Estimates, from a fitted model

Columns: ML-estimated mean atomic volume [Å³/atom]; ML-estimated bulk modulus [GPa]; ML-estimated shear modulus [GPa]; ML-estimated melting temperature T_m [K]; ML-estimated hardness [GPa]
P7Mg2Cr12, 12.9 148 84 1700 9
C<sub>3</sub>F<sub>3</sub>K<sub>2</sub>O<sub>6</sub>Sn<sub>2</sub>, 15.7 21.3 12.3 670 1.8
As<sub>2</sub>CsGdO<sub>7</sub>, 17.1 47.8 24.6 1400 4.0
Au<sub>4</sub>P<sub>10</sub>Sn, 19.1 96 47.2 1100 5.9
potassium thioantimonite (K<sub>3</sub>SbS<sub>3</sub>), 30 17.5 9.1 920 0.74
B<sub>6</sub>Ba<sub>4</sub>O<sub>12</sub>S, 14.7 66 27.8 1400 4.4
Br<sub>2</sub>IRb, 38 9.5 4.63 520 0.41
Al<sub>3</sub>CdO, 16.3 84 41.3 1000 4.9
PbSiTi<sub>3</sub>, 17.6 118 63 1800 7.2
K<sub>2</sub>CuH<sub>6</sub>C<sub>2</sub>O<sub>9</sub>, 10.9 28.5 15.0 690 2.3
GeRhTa, 15.3 215 94 2000 6.9
cesium disulfate (Cs<sub>2</sub>S<sub>2</sub>O<sub>7</sub>), 19.1 17.2 8.0 710 1.3
F<sub>4</sub>Ga<sub>2</sub>IMnO<sub>14</sub>P<sub>3</sub> [C2/c, monoclinic], 13.3 42.4 28.2 900 5.3
CoH<sub>3</sub>K, 12.2 32.5 21.8 760 2.5
Ba<sub>4</sub>O<sub>12</sub>Os<sub>3</sub>Y, 14.3 130 48.9 1900 7.6
CsGaI0.4Cl3.6 [Pnma], 34 11.1 5.4 590 0.80
BrF<sub>3</sub>O, 15.7 10.7 6.7 240 1.2
Se<sub>4</sub>Tm<sub>2</sub>Zn [Pnma, orthorhombic], 26 59 25.8 1700 2.7
AsN<sub>9</sub>S, 16.4 9.4 5.5 330 1.4
Nd<sub>2</sub>CoIr<sub>0.14</sub>Zr<sub>0.86</sub>O<sub>6</sub>, 12.6 158 69 2100 10
CuEuRh<sub>3</sub>, 16.4 143 55 1600 3.5
CoCs<sub>4</sub>F<sub>12</sub>Mg<sub>3</sub>, 16.2 45.4 26.4 1100 2.9
CdGaNPd, 14.4 122 52 1100 5.1
FePt2Te4, 23 60 29.8 1200 2.3
Au7H6ClN5Zn, 14.4 49.7 16.1 730 1.9
CsPrHgS3, 29 32.4 16.7 1300 1.5
MgMnO<sub>4</sub>W, 11.4 142 61 1700 9
RuP2H14C5O2F3, 10.0 12.5 6.7 390 1.5
Fe<sub>3</sub>Na<sub>6</sub>O<sub>9</sub>Y, 13.3 82 35.4 1400 3.9
DyCuY2O8, 12.8 131 54 1700 7.6
Cl<sub>6</sub>Ge<sub>4</sub>Te, 27 19.9 9.7 490 0.9
CoH<sub>4</sub>N<sub>2</sub>, 8.8 30.3 18.9 650 2.3